ML-r²SCAN+rVV10 gives a LaCu2 (10-11) [P6/mmm]/SrMg (100) [Pm-3m] stack (remark: this method failed a lab check) a work of separation per unit area of 1.71 J/m^2.

ML-r²SCAN+rVV10 gives a sodium (100) [Im-3m]/aluminum (110) [Fm-3m] stack, lattice match 4 (remark: this method failed a lab check) a work of separation per unit area of 0.98 J/m^2.

ML-r²SCAN+rVV10 gives Im-3m Nb(100) on P63/mmc MoSe2(0001) (remark: this method failed a lab check) a work of separation per unit area of 1.56 J/m^2.

ML-r²SCAN+rVV10 gives a barium orthostannate (001) [I4/mmm]/SrMg2Sb2 (0001) [P-3m1] stack (remark: this method failed a lab check) a work of separation per unit area of 0.87 J/m^2.